# A fitted model's guesses for materials that may not exist

a-ZrO2/GaY interface / ML-DFT-r2SCAN (remark: a learned potential made the glass; this method failed a lab check) / effective work function: 3.57 eV
Tc3Pt on amorphous ZrO2 with 2 O/nm² between them / ML-DFT-r2SCAN (remark: a learned potential made the glass; this method failed a lab check) / effective work function: 4.54 eV
Ca3Ir on amorphous ZrO2 / ML-DFT-r2SCAN (remark: a learned potential made the glass; this method failed a lab check) / effective work function: 3.56 eV
ZrSb on amorphous Al2O3 / ML-DFT-r2SCAN (remark: a learned potential made the glass; this method failed a lab check) / effective work function: 4.00 eV
a-ZrO2/NCa3 interface / ML-DFT-r2SCAN (remark: a learned potential made the glass; this method failed a lab check) / effective work function: 3.54 eV
Os3Si on amorphous ZrO2 / ML-DFT-r2SCAN (remark: a learned potential made the glass; this method failed a lab check) / effective work function: 4.39 eV
a-ZrO2/crystalline IrPd interface / ML-DFT-r2SCAN (remark: a learned potential made the glass; this method failed a lab check) / effective work function: 5.01 eV
TlMo on amorphous HfO2 / ML-DFT-r2SCAN (remark: a learned potential made the glass; this method failed a lab check) / effective work function: 3.95 eV
a-SiO2/Sr3Al interface / ML-DFT-r2SCAN (remark: a learned potential made the glass; this method failed a lab check) / effective work function: 2.85 eV
IrY on amorphous HfO2 / ML-DFT-r2SCAN (remark: a learned potential made the glass; this method failed a lab check) / effective work function: 3.45 eV
a-ZrO2/Sn3Ba interface / ML-DFT-r2SCAN (remark: a learned potential made the glass; this method failed a lab check) / effective work function: 3.63 eV
a-Al2O3/largely disordered BeW interface, with 2 O/nm² at the interface / ML-DFT-r2SCAN (remark: a learned potential made the glass; this method failed a lab check) / effective work function: 4.19 eV